# Surrogate-model predictions for real and hypothetical materials (not first-principles results)

Calculations on Rh and Rb on each other's sites in Rb3Rh2I9 (space group R-3c) (charge: 0) with ML-r²SCAN yield an energy to exchange two nearby atoms of 3.0 eV.
With ML-r²SCAN, we obtain for the Mo–Nb exchange defect in NbMoPd6 (space group Pmm2, no. 25) (charge: 0) an energy to exchange two nearby atoms of -0.1 eV.
With ML-r²SCAN, we obtain for the V–Cu exchange defect in Cu5V2O10 (space group P-3m1, no. 164) (charge: 0) an energy to exchange two nearby atoms of 2.5 eV.
Calculations on the Bi–S exchange defect in bismuth sulphide (space group Pnma, no. 62) (charge: 0) with ML-r2SCAN+rVV10 yield an energy to exchange two nearby atoms of 3.0 eV.
Calculations on the As–Ga exchange defect in Zn24Ga24AsO24N23 (space group Cm, no. 8) (charge: 0) with ML-r²SCAN yield an energy to exchange two nearby atoms of 2.5 eV.
With ML-r²SCAN, we obtain for the Sb–Ir exchange defect in skutterudite iridium triantimonide (charge: 0) an energy to exchange two nearby atoms of 5.3 eV.
Calculations on the Fe–Pt exchange defect in CeFeP2Pt3 (space group Pmc21, no. 26) (charge: 0) with ML-r²SCAN yield an energy to exchange two nearby atoms of 0.5 eV.
Calculations on the Ru–Ti exchange defect in ScTi2Ru3 (space group Cmmm, no. 65) (charge: 0) with ML-r²SCAN yield an energy to exchange two nearby atoms of 2.6 eV.
Calculations on the Al–In exchange defect in ordered In0.75Al0.25Sb (space group P-43m, no. 215) (charge: 0) with ML-r2SCAN+rVV10 yield an energy to exchange two nearby atoms of 0.0 eV.
With ML-r²SCAN, we obtain for the Np–P exchange defect in HgNp(PO4)2 (space group C2/m, no. 12) (charge: 0) an energy to exchange two nearby atoms of 4.0 eV.
Calculations on the La–Cr exchange defect in lanthanum orthochromite (space group P3c1, no. 158) (charge: 0) with ML-r²SCAN yield an energy to exchange two nearby atoms of 5.6 eV.
With ML-r²SCAN, we obtain for the Ca–Li exchange defect in LiCa3WO6 (space group R-3c, no. 167) (charge: 0) an energy to exchange two nearby atoms of 1.1 eV.